Output of a DFT surrogate for known or invented materials (not calculations):

Ir2In3 [P-3m1, No. 164] by ML-r²SCAN, quasi-harmonic to first order => mean linear thermal expansion at 300 K by r2SCAN 10 10⁻⁶/K
VRh4 [Cmmm, No. 65] by ML-r²SCAN, quasi-harmonic to first order => mean linear thermal expansion at 300 K by r2SCAN 9 10⁻⁶/K
GdAlPdAu [Pm, No. 6] by ML-r²SCAN, quasi-harmonic to first order => mean linear thermal expansion at 300 K by r2SCAN 12 10⁻⁶/K
HfGeSn [P4/nmm, No. 129] by ML-r²SCAN => mean linear thermal expansion at 300 K 12 ppm/K